Compound	Symmetry	Method	Remark	Predicted bandgap [eV]
triclinic Nd5AlSi6O21	P1	ML-PBE0	4f levels left out	7.23
LaYBiO2	I4mm	ML-HSE	-	0.00
MgNiZrO4	P4122	ML-HSE	-	4.98
YCu2Zn2	I4/mmm	ML-HSE	-	0.00
monoclinic VH2Te2	C2/m	ML-HSE	-	0.53
Cs8Al3GaGe4Bi4Se12	Immm	ML-HSE	-	1.56
monoclinic SrZr2Cl10	C2/c	ML-HSE	-	4.50
rhombohedral TlCaO3	R-3	ML-HSEsol	-	1.87
monoclinic Na3WO4(OH)2·6H2O	C2/c	ML-HSE	-	4.23
orthorhombic MgYScTe4	Pnma	ML-HSE	-	1.37
orthorhombic NaCa3SiS3	Pban	ML-HSE06+D3	-	1.42
Sr2SeF2	P-3m1	ML-HSE	-	4.02
ScInTe3	Cmc21	an ML model of an optimally tuned hybrid with spin-orbit coupling	-	1.20
monoclinic Ga2TeSeCl2	P2_1	ML-HSE	-	3.24
monoclinic Ca4CoTeO6	P2/c	ML-HSE	-	2.92
monoclinic CdSc3GaAl2O10	C2/c	ML-HSE	-	4.73